Surrogate-model predictions

4H-silicon carbide in P63mc, Si–Mg defect pair (Si_C–Mg_Si) by ML-HSE06 → E_bind for Fermi level at the valence band maximum (> 0 is attractive) 3.01 eV
monoclinic hafnium oxide, Cu–F defect pair (Cu_i–F_O) by ML-estimated HSE06 → E_bind for neutral pair from neutral constituents (> 0 is attractive) 1.45 eV